Approximate values from a learned model for known or invented materials (not first-principles results).

ML-r2SCAN+rVV10 with HSE06 band edges predicts that orthorhombic Ag2O3 (010) on tetragonal BaO2 (001) has a valence band offset Ev(film) − Ev(substrate) of -0.26 eV.
ML-r²SCAN predicts that a (121)-oriented orthorhombic Rb3AgS2 surface (Ibam) has an ionization potential (IP) of 2.79 eV.
ML-r²SCAN gives triclinic ZnTe7S8O32 (P1) a compression modulus of 23.5 GPa.
ML-r2SCAN+rVV10 predicts that glassy In0.68Te0.32O1.66 (remark: a learned potential made the glass) has a volumetric mass density of 6.39 g cm⁻³.
ML-r²SCAN gives ScAlFe2O6 (P-1) an isotopically pure average lattice thermal conductivity at room temperature (r2SCAN, BTE) of 11.2 W/(m K).
ML-r²SCAN gives rhombohedral Ti16Nb3N19 (R-3) a compression modulus of 296 GPa.
ML-HSE gives a carbon-for-sulfur substitution (C_{S}) in tetragonal PdS (P42/m) (remark: further charges may be stable) a (0/−1) CTL above the VBM of 0.82 eV.
ML-r2SCAN+U predicts that CsFeSi2O6 (P3) (remark: without LO-TO splitting) has a highest phonon wavenumber at q = 0 (without LO–TO splitting) of 1109 cm⁻¹.
ML-HSE predicts that tetragonal Mn2RuZnN (P4/mmm) has an estimated band gap of 0.00 eV.
ML-HSE06 with spin–orbit coupling gives In0.8125Ga0.1875As/MgSe on GaSb(001) (remark: this method failed a lab check) a valence band offset Ev(first layer) − Ev(second layer) of 1.69 eV.
ML-r²SCAN gives triclinic TiRaF6 (P1) an optical dielectric constant calculated with r2SCAN of 2.50.
ML-HSE gives glassy Si0.75Mg0.25O1.75 (remark: a learned potential made the glass) an estimated electronic gap counting tail states of 5.59 eV.
ML-r2SCAN+rVV10 with HSE06 band edges gives orthorhombic OsP2 (101) on cubic TbN (100) (remark: 4f levels left out) a valence band offset Ev(film) − Ev(substrate) of 0.31 eV.
ML-r2SCAN+rVV10 gives Ba2RhInO5 (Cmc21) (at 300 K) an isotope-pure lattice thermal conductivity (LTC) of 3.9 W/(m K).
ML-r2SCAN+rVV10 predicts that tetragonal CdBi2 (P43212) has an electron band mass of 0.125 m₀.
ML-r2SCAN+rVV10 gives orthorhombic FrGdZnS3 (Cmcm) a hole effective mass of 1.17 m₀.
ML-r²SCAN predicts that AlP (110) covered by Hf2Pd has an interfacial energy of 0.50 J/m2.
ML-r2SCAN+rVV10 gives orthorhombic CdGd2Te4 (Pnma) a hole effective mass of 0.61 m₀.
ML-GGA-PBEsol predicts that orthorhombic Nb5Sn (Cmmm) has a formation energy per atom of -0.11 eV atom⁻¹.
ML-r²SCAN gives the Rh_Zn + Zn_Rh antisite pair in cubic Pd2Zn3Rh (Fd-3m) (charge: 0) a total energy change on exchanging the positions of two nearby atoms of 1.04 eV.
ML-r2SCAN+rVV10 gives amorphous Ga43Mg38Ge19 oxide (remark: a learned potential made the glass) a formation energy of -2.26 eV atom⁻¹.
ML-r²SCAN predicts that glassy Si0.51La0.36Ti0.13O1.82 (remark: a learned potential made the glass) has an estimated electronic gap counting tail states of 3.56 eV.
ML-r²SCAN gives a (10-10)-oriented hexagonal Re3Fe2Ru3 surface (P63/mcm) a γ_surf of 2.84 J/m2.
ML-r²SCAN predicts that a (10-13)-oriented trigonal Lu3Fe7Co2 surface (P3m1) has a work function of 3.60 eV.